Surrogate-model predictions

| formula | symmetry | case | theory | remark | result |
|---|---|---|---|---|---|
| ceria (CeO2) | Fm-3m | substitutional phosphorus on the cerium sublattice beside a copper atom occupying a cerium site | ML-HSE06 | shallow levels aren't counted | ε(-1/-2) above the valence band maximum 1.84 eV |
| monoclinic ZrO2 | P21/c | substitutional Sc on the Zr site in the first coordination shell of Ag substituting for Zr | ML-HSE06 | shallow levels aren't counted | E(-2/-3) − E_VBM 2.02 eV |
| Hf0.5Zr0.5O2 in hafnia's polar orthorhombic form, with Hf and Zr in alternate (001) planes | - | Li occupying one Zr site and Ti occupying one Hf site on neighbouring sites | estimated HSE06 | shallow levels aren't counted | energy of the -3/-4 transition above the valence band top 4.33 eV |
| wurtzite AlN | - | sulfur in place of one nitrogen atom next to an aluminum interstitial | ML-HSE06 | shallow levels aren't counted | E(+4/+2) − E_VBM 2.94 eV |
| θ-Al2O3 | C2/m | complex of Zn substituting for Al and one Cu atom in an interstitial position at nearest-neighbour separation | estimated HSE06 | shallow levels aren't counted | transition level for +2/+1 relative to the VBM 0.85 eV |
| wurtzite GaN | P63mc | Ga on N's site next to interstitial vanadium (V, which isn't a vacancy) | ML-estimated HSE06 hybrid DFT | shallow levels aren't counted | transition level above valence band (+4/+3) 0.15 eV |
| β-Ga2O3 | - | nearest-neighbor pair of an extra, interstitial O atom and Te substituting for O | ML-HSE06 | shallow levels aren't counted | thermodynamic +3/+2 level above the valence band 0.95 eV |
| monoclinic HfO2 | - | Ca_Hf-Mo_Hf complex | ML-predicted HSE06 | shallow levels aren't counted | ε(+2/0) − E_V 0.73 eV |
| α-quartz SiO2 | - | Li-on-Si substitution in the first coordination shell of a single Be interstitial | ML-HSE06 | shallow levels aren't counted | thermodynamic charge transition level (-1/-3) from the valence band 6.79 eV |
| zinc-blende AlAs | F-43m | one C atom in place of a host Al atom and the F_As substitutional defect side by side | ML-predicted HSE06 | shallow levels aren't counted | +1/0 ionization level above the VBM 1.26 eV |
| bulk 2H-WSe2 | - | extra Cu atom between lattice sites and Ga occupying one W site side by side | surrogate HSE06 | shallow levels aren't counted | (0/-1) level measured from the valence band maximum 0.21 eV |
| 4H-SiC | - | Cl_C substitution paired with a Cr_C substitution | ML-HSE06 | shallow levels aren't counted | transition level above valence band (+4/+3) 0.32 eV |
| Si | - | complex formed by O at an interstitial site and vanadium at an interstitial site | surrogate HSE06 | shallow levels aren't counted | transition level above valence band (+1/0) 1.1 eV |
| CuAu-I ordered InGaAs2 | P-4m2 | complex of substitutional Sc on the Ga site and the P-on-In substitution at nearest-neighbour separation, an ordered alloy | surrogate HSE06 | shallow levels aren't counted | transition level above valence band (+2/+1) 0.43 eV |
| rutile SnO2 | P42/mnm | Ga at a site normally held by Sn and a single Ca atom replacing Sn side by side | ML-HSE06 | shallow levels aren't counted | +1/0 level, VBM-referenced 0.44 eV |
| zinc-blende BN | - | S on N's site next to interstitial Na | ML-predicted HSE06 | shallow levels aren't counted | +1/0 ionization level above the VBM 5.33 eV |